These calculated values have been blurred a little, so none is exact

Task: estimate the approximate r2SCAN meta-GGA result for P migration by the vacancy mechanism in Ge (Fd-3m) (diamond-cubic, on Ge's site, paired with a vacancy of Ge, charge -2, unpaired electrons: 1) (remark: At the lowest form or the saddle a carrier is only weakly bound, and spreads over much of the supercell).
Answer: migration barrier (in all three dimensions) 0.97 eV

Q: What does approximate HSE06 hybrid DFT give for diffusion of Y-site La via Y vacancies in yttrium oxide (Ia-3) (bixbyite, triply negative)?
A: The migration barrier (in all three dimensions) is 2.91 eV.

Task: estimate the approximate r2SCAN meta-GGA result for H migration by the interstitial mechanism in GaSb (F-43m) (zinc-blende, charge -1).
Answer: migration barrier (in all three dimensions) 1.28 eV

Q: What does approximate r2SCAN meta-GGA give for diffusion of Cu-site Mo via Cu vacancies in copper (Fm-3m) (fcc)?
A: The migration barrier (in all three dimensions) is 0.29 eV.

Q: What does approximate HSE06 hybrid DFT give for diffusion of interstitial H in zinc selenide (F-43m) (zinc-blende, singly negative)?
A: The migration barrier (in all three dimensions) is 0.97 eV.

Task: estimate the approximate r2SCAN meta-GGA result for Ti migration by the interstitial mechanism in BN (P63/mmc) (hexagonal, charge +2, unpaired electrons: 2).
Answer: migration barrier (within the (0 0 1) plane) 1.08 eV